Calculated results with some random noise added

| Crystal | Space group | System | Method | Remark | Result |
|---|---|---|---|---|---|
| BN | F-43m | complex of S in place of one N atom and a vacant B site | approximate HSE06 | S_N–v_B(0) has rearranged away from the named sites | +1/0 level relative to the VBM 0.96 eV |
| Hf0.5Zr0.5O2 in hafnia's polar orthorhombic form, with Hf and Zr in alternate (001) planes | - | interstitial O beside Ta replacing a Hf atom | approximate HSE06 | the host may rearrange around Ta_Hf–O_i(+3) | thermodynamic charge transition level (+3/+1) from the valence band 0.85 eV |
| monoclinic ZrO2 | - | Ga in place of one Zr atom next to Ti on the Zr site | approximate HSE06 | - | ε(0/-1) above the valence band maximum 0.84 eV |
| silicon | - | substitutional Ge on the Si site directly beside one N atom in an interstitial position | approximate HSE06 | - | ε(+1/0) referenced to the valence band edge 0.63 eV |
| fluorite CaF2 | - | Ca vacancy paired with interstitial F | approximate HSE06 | - | ε(0/-1) referenced to the valence band edge 1.36 eV |
| monoclinic HfO2 | P21/c | yttrium on the hafnium site paired with a fluorine interstitial | approximate HSE06 | Y_Hf–F_i(0) can rearrange into a lower defect; the host may rearrange around Y_Hf–F_i(0); the host may rearrange around Y_Hf–F_i(-1); Y_Hf–F_i can rearrange into a lower defect | 0/-1 ionization level above the VBM 0.7 eV |
| 4H-SiC | - | Sc substituting for Si next to the S_C substitutional defect | approximate HSE06 | at or just beyond a band edge in HSE06 | transition level above valence band (+1/-1) 2.82 eV |
| Si2N2O | Cmc21 | Al atom occupying a Si site paired with B on the Si site | approximate HSE06 | - | energy of the 0/-1 transition above the valence band top 1.42 eV |
| zinc-blende AlAs | - | O on the As site next to Si replacing an Al atom | approximate HSE06 | - | ε(+1/0) referenced to the valence band edge 0.68 eV |
| rhombohedral LaAlO3 | - | F in place of one O atom paired with substitutional N on the O sublattice | approximate HSE06 | the host may rearrange around F_O–N_O(+3); the host may rearrange around F_O–N_O(+2) | +3/+2 ionization level above the VBM 1.02 eV |
| 2H-WS2 | P63/mmc | C on S's site next to N on S's site | approximate HSE06 | C_S–N_S(-2) has its parts in two layers | thermodynamic charge transition level (-1/-2) from the valence band 1.02 eV |
| theta-Al2O3 | - | F_O substitutional defect and the O monovacancy on neighbouring sites | approximate HSE06 | at or just beyond a band edge in HSE06 | -1/-2 charge-state transition energy above the VBM 7.05 eV |